Estimated by a model fitted to DFT

Crystal & Symmetry & Case & Theory & Result \\
\hline
monoclinic HfO2 & - & complex of yttrium on the hafnium site and an extra, interstitial oxygen atom & ML-predicted HSE06 & equilibrium binding energy at the host's own trapped hole's level 0.57 eV \\
diamond cubic Si & Fd-3m & indium at a silicon site next to substitutional palladium on the silicon sublattice & ML-HSE06 & stabilization energy of the pair in In_Si(0) + Pd_Si(+1) → In_Si–Pd_Si(+1) 1.31 eV \\